# Machine-learning estimates for possibly hypothetical materials

Crystal	Functional	Remark	Electron injection barrier [eV]
WRh3 on top of InAlP2(110)	ML-r2SCAN with HSE06 band edges	this method failed a lab check	1.10
Mg2Er on top of AlN(0001)	ML-r2SCAN with HSE06 band edges	this method failed a lab check; 4f levels left out	2.62
PtIn2 on GaAs(001)	ML-r2SCAN with HSE06 band edges	this method failed a lab check	0.78
YB12 on top of Si(111)	ML-r2SCAN with HSE06 band edges	this method failed a lab check	0.46